Sc4Ta9Ge3Mo2C12 [P63/mmc] by ML-r2SCAN => G 156 GPa
ZnP2 (001)/SrNiF6 (10-10) by ML-r2SCAN+rVV10 (remark: this method failed a lab check) => work per unit area to separate the interface into two free surfaces 1.22 J m-2
amorphous 42.6MgO-18.3Al2O3-24.9SiO2-14.2SrO (mol%) by ML-r2SCAN (remark: a learned potential made the glass) => form. energy -3.05 eV per atom
Ta2O5(010) slab [No. 65], from the bulk band edges by ML-r2SCAN+rVV10 => IP 7.47 eV